The numbers that follow are not calculations or measurements: all are machine-learned estimates of what the specified method would give. Some random noise has been added.

Entry for an interstitial Fe atom and the Ta interstitial on neighbouring sites in ZrSiO4 (I41/amd) (remark: all defects neutral): ML-estimated HSE06 pairwise binding energy = about 0.5 eV.
The ML-estimated HSE06 number for the pairwise binding energy of one Pd atom in place of a host Zr atom next to a single F interstitial in ZrO2 (P21/c) (remark: all defects neutral) is 1.2 eV.
Checked the ML-estimated HSE06 binding energy (drop in energy from two distant neutral defects to one neutral pair) for the 1NN complex of the Ru_i defect with Ru substituting for Sc in Sc2O3 (Ia-3) and got 0.9 eV.
The entry for a complex of one Bi atom in place of a host O atom and the Pd_i defect at nearest-neighbour separation in litharge-type SnO records the ML-estimated HSE06 neutral-state binding energy as 0.99 eV.
We report the ML-estimated HSE06 defect binding energy (pair and separate parts all uncharged, positive means bound) for Ca substituting for La immediately neighbouring an empty La lattice site in hexagonal La2O3 as -0.53 eV.
In this work, the pairing energy (isolated neutral defects minus neutral pair, positive if bound) for an extra C atom between lattice sites adjacent to Cl occupying one O site in SnO2 (P42/mnm) at the ML-estimated HSE06 level is 0.4 eV.
The predicted neutral binding energy (referenced to the two isolated neutral defects, positive if pairing is favoured) for Zr at a site normally held by Si with a single Sb atom replacing C as its nearest neighbour in 4H-SiC, using ML-estimated HSE06, is about 0.3 eV.
In this work, the binding energy (drop in energy from two distant neutral defects to one neutral pair) for the Hf-on-Zr substitution as a nearest neighbour of a single N atom replacing O in monoclinic ZrO2 at the ML-estimated HSE06 level is 0.1 eV.
For the Nb interstitial directly beside Sc at an interstitial site in rock-salt MgO, the defect-pair binding energy (all species neutral, positive for attraction) expected from ML-estimated HSE06 is 4.13 eV.
With the ML-estimated HSE06 functional, the neutral-pair binding energy (positive when the pair is more stable than its separate neutral parts) for the As_O substitutional defect immediately neighbouring Pd at an interstitial site in In2O3 (Ia-3) works out to about 2.3 eV.
Within the ML-estimated HSE06 approximation, the neutral-state binding energy for the first-neighbour pair formed by an interstitial Cu atom and Sb occupying one O site in hexagonal La2O3 takes the value 3.96 eV.
This section concerns a defect pair in La2O3 (P-3m1) with an extra Sc atom between lattice sites next to one Pd atom in an interstitial position, whose pair binding energy (neutral charge states, negative if unbound) in ML-estimated HSE06 is 1.35 eV.
We consider the first-neighbour pair formed by interstitial Ti and the Se-on-O substitution in crystalline InGaZnO4, with Ga and Zn ordered in rows, for which the ML-estimated HSE06 neutral-pair binding energy is -0.2 eV.
Applied to a pair of adjacent defects in rock-salt MgO comprising the Hf_i defect and one Se atom in place of a host O atom, ML-estimated HSE06 gives the neutral binding energy (referenced to the two isolated neutral defects, positive if pairing is favoured) as 1.2 eV.
Note on Cl occupying one F site paired with the O_i defect at nearest-neighbour distance in fluorite CaF2: pair binding energy (neutral charge states, negative if unbound) with ML-estimated HSE06 is about 1.00 eV.
Turning to one Ba atom in place of a host Zr atom directly beside Sb occupying one O site in monoclinic ZrO2, the ML-estimated HSE06 binding energy (cost of moving the two defects far apart, all species neutral) amounts to 2.8 eV.
